| Crystal | Space group | Functional | Remark | Maximum zone-center phonon frequency (no LO-TO splitting) [cm-1] |
|---|---|---|---|---|
| AgCuOTe | P4/nmm, no. 129 | ML-r²SCAN | without LO-TO splitting | 441 |
| Ag₂GaO₂S₂Sc | P6₃, no. 173 | ML-r²SCAN | without LO-TO splitting | 653 |
| Pd₃Sb₄Zr₃ | I4̄3d, no. 220 | ML-r²SCAN | without LO-TO splitting | 218 |
| Mn2Ag | I4/mmm | ML-r²SCAN | without LO-TO splitting | 229 |
| Li₃MoO₅ | R3̄m, no. 166 | ML-r²SCAN+rVV10 | without LO-TO splitting | 975 |
| Cr₆InMg | Pm3̄, no. 200 | ML-r²SCAN | without LO-TO splitting | 290 |
| AuBaBiTe₃ | P2₁/m, no. 11 | ML-r²SCAN+rVV10 | without LO-TO splitting | 134 |
| AlMn₂O₄ | P2₁/c, no. 14 | ML-r²SCAN+U | without LO-TO splitting | 791 |
| CuNb₂O₆ | Pmmm, no. 47 | ML-r²SCAN | without LO-TO splitting | 859 |
| BLu₂O₁₂P₃ | P6₃/m, no. 176 | ML-r²SCANh | without LO-TO splitting | 1374 |
| AlBSbSc₂Te | I4/mmm, no. 139 | ML-r²SCAN+rVV10 | without LO-TO splitting | 664 |
| Ag₃Cr₂NbO₁₂ | C2/c, no. 15 | ML-r²SCAN | without LO-TO splitting | 986 |
| Al₂O₉Y₄ | P2₁/c, no. 14 | ML-r²SCAN | without LO-TO splitting | 902 |
| Ba₃FeN₃ | P6₃/m, no. 176 | ML-r²SCAN | without LO-TO splitting | 700 |
| Cs₂MgSe₄Sn | I4̄2m, no. 121 | ML-r²SCAN+rVV10 | without LO-TO splitting | 299 |
| Cu₃MnS₄ | P4̄3m, no. 215 | ML-r²SCAN | without LO-TO splitting | 395 |
| BiO₃₂V₈Y₇ | I4̄, no. 82 | ML-r²SCAN | without LO-TO splitting | 889 |
| CrO₃Sb | Pnma, no. 62 | ML-r²SCAN+rVV10 | without LO-TO splitting | 682 |
| Ba2CaO2I2 | I4/mmm | ML-r²SCAN | without LO-TO splitting | 388 |
| Al₃B₄LaO₁₂ | R32, no. 155 | ML-r²SCAN | without LO-TO splitting | 1353 |
| YNbO4 | I41/a | ML-r²SCAN | without LO-TO splitting | 804 |
| Mg₂O₈Sn₃ | C2/m, no. 12 | ML-r²SCAN0 | without LO-TO splitting | 690 |
| Na2CdF4 | Pbam | ML-r²SCAN | without LO-TO splitting | 413 |
| B₂CaF₈ | I4₁/acd, no. 142 | ML-r²SCAN | without LO-TO splitting | 1170 |
| Ag₃P₇Si | P2₁/m, no. 11 | ML-r²SCAN | without LO-TO splitting | 496 |
| C₄H₁₄N₂O₁₁S₂U | C2/c, no. 15 | ML-r²SCAN | without LO-TO splitting | 3434 |
| Ba₂Bi₃Mg₂ | C2/m, no. 12 | ML-r²SCAN+rVV10 | without LO-TO splitting | 246 |
| Ag₃La₃Sb₄ | I4̄3d, no. 220 | ML-r²SCAN | without LO-TO splitting | 152 |
| O₃ZnZr | Pnma, no. 62 | ML-r²SCAN | without LO-TO splitting | 736 |
| AlCu₂HfSe₄ | P4/mmm, no. 123 | ML-r²SCAN | without LO-TO splitting | 273 |
| TlDyTe2 | R-3m | ML-r²SCAN+rVV10 | without LO-TO splitting | 141 |
| FeO₄Ta | P2₁/c, no. 14 | ML-r²SCAN+U | without LO-TO splitting | 858 |